Surrogate-model predictions

Ti$_{6}$O(0001) [P$\bar{3}$1c]/MgAu(110) [Pm$\bar{3}$m] junction
functional: ML-predicted r2SCAN+rVV10
work of separation: 3.08 J/m2

WSi$_{2}$(110) [I4/mmm]/TiW(111) [Fd$\bar{3}$m] [bcc (111)] junction
functional: ML-predicted r2SCAN+rVV10
work of separation: 4.61 J/m2

NbIr(110) [P4/mmm]/NiSb$_{2}$(010) [Pnnm] junction
functional: ML-predicted r2SCAN+rVV10
work of separation: 2.72 J/m2

Pb(111) [Fm$\bar{3}$m]/SrPd$_{5}$(11$\bar{2}$1) [P6/mmm] junction
functional: ML-predicted r2SCAN+rVV10
work of separation: 2.34 J/m2

TaB(010) [Cmcm]/SrBi$_{2}$O$_{4}$(100) [C2/m] junction
functional: ML-predicted r2SCAN+rVV10
remark: this method failed a lab check: work of separation
work of separation: 2.05 J/m2

ZrB$_{2}$(11$\bar{2}$0) [P6/mmm]/HfTe$_{2}$(0001) [P$\bar{3}$m1] junction
functional: ML-predicted r2SCAN+rVV10
work of separation: 1.03 J/m2

Ti$_{3}$InN(111) [Pm$\bar{3}$m]/Ti$_{3}$Ge(101) [I$\bar{4}$] junction
functional: ML-predicted r2SCAN+rVV10
work of separation: 3.64 J/m2

TbAs(100) [Fm$\bar{3}$m]/Co$_{2}$MnGe(100) [Fm$\bar{3}$m] junction
functional: ML-predicted r2SCAN+rVV10
work of separation: 3.05 J/m2

W(110) [Im$\bar{3}$m]/PaOBr$_{3}$(10$\bar{1}$) [C2/m] junction
functional: ML-predicted r2SCAN+rVV10
remark: this method failed a lab check: work of separation
work of separation: 0.77 J/m2

Co$_{2}$Al$_{9}$(101) [P2$_{1}$/c]/GeTe(110) [Fm$\bar{3}$m] junction
functional: ML-predicted r2SCAN+rVV10
remark: this method failed a lab check: work of separation
work of separation: 1.66 J/m2

Cs(110) [Im$\bar{3}$m]/NbAu$_{2}$(11$\bar{2}$0) [P6/mmm] junction
functional: ML-predicted r2SCAN+rVV10
work of separation: 1.21 J/m2

CaTe(100) [Fm$\bar{3}$m]/CdCl$_{2}$(0001) [R$\bar{3}$m] junction
functional: ML-predicted r2SCAN+rVV10
work of separation: 0.21 J/m2

GeO$_{2}$(10$\bar{1}$0) [P3$_{1}$21]/Ge$_{2}$ON$_{2}$(110) [Cmc2$_{1}$] junction
functional: ML-predicted r2SCAN+rVV10
work of separation: 3.3 J/m2

Nb$_{6}$C$_{5}$(110) [C2/m]/Fe(111) [Im$\bar{3}$m] junction
functional: ML-predicted r2SCAN+rVV10
work of separation: 4.32 J/m2

P-3m1 Cs2PtC2(10-10) on P2/c NiWO4(120)
functional: ML-predicted r2SCAN+rVV10
work of separation: 0.87 J/m2

V$_{2}$AlC(0001) [P6$_{3}$/mmc]/PdSi(101) [Pnma] junction
functional: ML-predicted r2SCAN+rVV10
work of separation: 4.05 J/m2